Estimated by a model fitted to DFT

Compound & System & Functional & Remark & Transition level above valence band (+3/+2) [eV] \\
\hline
baddeleyite-type hafnium oxide & Mn–Nb complex ($\mathrm{Mn_{i}}$–$\mathrm{Nb_{Hf}}$) & surrogate HSE06 & shallow levels aren't counted & 2.4 \\